Estimated by a model fitted to DFT

- Pnma ZrPtGe(001) on Pa-3 MgSe2(100): ML-predicted r2SCAN+rVV10 (remark: this method failed a lab check: work of separation) ideal work of separation (W_sep) 1.5 J/m^2
- YPd₃(100)/Mg₂NF(001) interface: ML-predicted r2SCAN+rVV10 (remark: this method failed a lab check: work of separation) ideal work of separation (W_sep) 2 J/m^2
- Im-3m Ra(110) on Pnnm Zr2Se(100): ML-predicted r2SCAN+rVV10 ideal work of separation (W_sep) 1 J/m^2
- Fe₃Al(110)/Rb₂TeCl₆(110) interface: ML-predicted r2SCAN+rVV10 (remark: this method failed a lab check: work of separation) ideal work of separation (W_sep) 1.6 J/m^2